Task: estimate the ML-r2SCAN result for the dilute limit of Co doping in niobium (Im-3m).
Answer: solution enthalpy referenced to the pure solute element 0.3 eV

Task: estimate the ML model of a dielectric-dependent hybrid + spin-orbit coupling result for the interface of SrZrO₃ with SrSnO₃, coherently strained to (001)-oriented KTaO₃ (remark: this method failed a lab check).
Answer: valence band discontinuity ΔE_v (positive if higher in SrZrO₃) 0.2 eV

Task: estimate the ML model of the study of adsorption in HSE06+D4 (starting from r2SCAN's structures) result for a (110) slab of Cu₄GeO₄ (Immm).
Answer: E_ads of OH (HSE06+D4) 0.6 eV

Task: estimate the ML-r2SCAN+D4 result for a neutral Te vacancy in BiNbTe3 (R-3) (Te-rich).
Answer: energy of formation 2.1 eV